Surrogate-model predictions

With surrogate r2SCAN+rVV10, we obtain for Zn3Mo2O9 (001)/NaYS2 (0001) a W_sep of 0.6 J m-2.

With surrogate r2SCAN+rVV10, we obtain for Ta5Ge3 (110)/Li2CN2 (101) (remark: this method failed a lab check: work of separation) a W_sep of 1.6 J m-2.

With surrogate r2SCAN+rVV10, we obtain for Sn (100) on Sr2TiO4 (001) (K2NiF4 type) (remark: this method failed a lab check: a work of adhesion's change between two substrates) a W_sep of 0.7 J m-2.

Calculations on Mg (10-10)/HfRu (100) with surrogate r2SCAN+rVV10 yield a W_sep of 3.6 J m-2.

With surrogate r2SCAN+rVV10, we obtain for CuPd (110) on NbC (001) (rock salt type) (remark: this method has passed no lab check, and failed one on pairs that react) a W_sep of 2.7 J m-2.

Calculations on CrB (010)/MgSe (100) with surrogate r2SCAN+rVV10 (remark: this method failed a lab check: work of separation) yield a W_sep of 1.6 J m-2.

With surrogate r2SCAN+rVV10, we obtain for LaNi2 (100)/Tm (10-10) a W_sep of 2.8 J m-2.

With surrogate r2SCAN+rVV10, we obtain for Hf3Al3C5 (0001)/Ba2TiSi2O8 (100) (remark: this method failed a lab check: work of separation) a W_sep of 1.4 J m-2.

Calculations on Fm-3m ThSe(100) on Fd-3m ZnGa2O4(100) with surrogate r2SCAN+rVV10 (remark: this method failed a lab check: work of separation) yield a W_sep of 3 J m-2.

With surrogate r2SCAN+rVV10, we obtain for Fe4N (100)/NbRh3 (110) a W_sep of 4.6 J m-2.

With surrogate r2SCAN+rVV10, we obtain for MgB2 (10-10)/Ti2Se (110) a W_sep of 5.4 J m-2.

With surrogate r2SCAN+rVV10, we obtain for Ar (110)/Cu2ZnSnS4 (100) a W_sep of 0.1 J m-2.

Calculations on C2/m Al2O3(100) on Fd-3m ZnAl2O4(100) with surrogate r2SCAN+rVV10 yield a W_sep of 1.3 J m-2.

With surrogate r2SCAN+rVV10, we obtain for LaZn5 (0001)/CaGa4O7 (100) (remark: this method failed a lab check: work of separation) a W_sep of 2.3 J m-2.

With surrogate r2SCAN+rVV10, we obtain for Ag (110)/Nd2O3 (01-11) (remark: this method failed a lab check: work of separation) a W_sep of 0.9 J m-2.

Calculations on tetragonal BaTiO3 (100)/rhombohedral MoS2 (0001) with surrogate r2SCAN+rVV10 yield a W_sep of 0.7 J m-2.